A fitted model's guesses for materials that may not exist:

* PbCuScSeO2 in Cmcm: ML-r²SCAN polaron binding energy for holes 74 meV
* Y2CuPtO6 in P2_1/c, #14: ML-r²SCAN energy of the next same-spin conduction band above the lowest conduction band 0.00 eV
* Nb2ZrCo2Zn3 in Cmcm, #63: ML-r²SCAN spin-orbit-corrected cohesive energy E_coh 4.15 eV atom⁻¹
* Ti3Co2Pd2P4 in Pm, #6: ML-r²SCAN imaginary part of the interband dielectric function at 0.75 eV 35.3
* ThMgAs2Ir2Rh4 in P2/m, #10: ML-r²SCAN longitudinal wave velocity 4.81 km/s
* Al8Si in I4/mmm: ML-r²SCAN V/N 15.9 A^3/atom
* Y2CoSb6 in Amm2, #38: ML-r²SCAN density of states at the Fermi level 0.330 per eV per atom
* BaTcOF4 in Pbcm, #57: ML-r²SCAN vibrational contribution to the free energy at 600 K -98 meV/atom
* CdSi7Pb8Se24 in C2, #5: ML-r2SCAN+rVV10 mass density 5.82 g cm⁻³
* KHfF5 in Immm, at 300 K: ML-r²SCAN lattice thermal conductivity of a polycrystal with 100 nm grains 1.27 W m-1 K-1
* Tm6UO12 in R-3: ML-r²SCAN mass-specific isochoric heat capacity at 298 K 0.262 J g⁻¹ K⁻¹
* R-3m CdCl2(0001) on P-3m1 ZrSe2(0001): ML-r2SCAN+rVV10 interface dipole (ID) -0.06 eV
* Y2Si2Hf in I4/mmm, #139: ML-r²SCAN spectral reflectance R(λ) at 550 nm 46.6 %
* MgAl4NiCl16 in Cmm2, #35: ML-r2SCAN+rVV10 density-of-states mass m_d* for holes 8.2 m_0
* GaIrSe3 in P2_1/m, #11: ML-r2SCAN+rVV10 shifted to the HSE06 gap predicted absorption threshold measured from the band-gap energy 0.304 eV
* ScAlCuMg in F-43m, #216: ML-r²SCAN maximum local spin magnetic moment μ_spin within a sphere 0.22 Bohr magnetons
* Al2ZnSi2Sn2Ge in C2/m, #12: ML-r²SCAN small-sphere absorption in water over the 700–1350 nm range 3.24 μm²/μm³
* CaAu2W2 in I4/mmm, #139: ML-r²SCAN imaginary part of the interband dielectric function at 0.5 eV 30.9
* AlSnF7 in Imma, at 300 K: ML-r²SCAN wave-like tunneling share of κ_L in percent 17.9
* YCuSnTe3 in Pnma, #62: ML-r2SCAN+rVV10 shifted to the HSE06 gap direct absorption onset at α = 10 μm⁻¹ 1.98 eV
* Ca2CuGa3Sn4 in P-4m2, #115: ML-r²SCAN unscreened intraband plasma energy 5.23 eV
* MgBeSn2As4 in I-4, #82, Li dopant on a Mg site: ML-r2SCAN+rVV10, against HSE06's band edges ionisation energy of the defect's deepest level with respect to the closer band edge 0.139 eV
* Ca2YAl2In2Pd9 in Pm, #6: ML-r²SCAN elastic anisotropy index Aᵁ 0.47
* La3NbIrC2F2 in P4/nmm: ML-r²SCAN largest principal value of ω_p 3.81 eV
* Rb3K2TlBr6 in C2/m, #12: ML-r2SCAN+rVV10 shifted to the HSE06 gap ν_d 27.2
* Cr2MnGeC in Cmcm, #63: ML-r²SCAN visible light transmittance of a 10 nm film 24.3 %
* Hf5In4Ir in P4/mmm: ML-r²SCAN spectral reflectance R(λ) at 633 nm 49.4 %
* SnN4O7 in Pmn21: ML-r²SCAN predicted derivative of the smallest direct gap with respect to ln V 1.79 eV
* Ca3Pd4Si4 in I-43m, #217: ML-r²SCAN single-crystal elastic constant C11 143 GPa
* Sr2Rh2Pb3 in C2/m, #12: ML-r²SCAN mean interband ε″ (800–2500 nm) 27.8
* Ba2AgAu7 in R-3m, #166: ML-r²SCAN spin-orbit-corrected cohesive energy E_coh 3.69 eV atom⁻¹
* Nb6TiAl in Amm2, #38: ML-r²SCAN imaginary part of the interband dielectric function at 5 eV 13.0